Machine-learning estimates for real and hypothetical materials:

Task: estimate the ML-DFT-r2SCAN result for Ag2Hf2O16Po3W in P-1.
Answer: longitudinal sound velocity vL 4.5 km/s

Task: estimate the ML-DFT-r2SCAN result for BNbPtTa in Pmmm.
Answer: spin-orbit-corrected formation energy per atom -0.6 eV atom⁻¹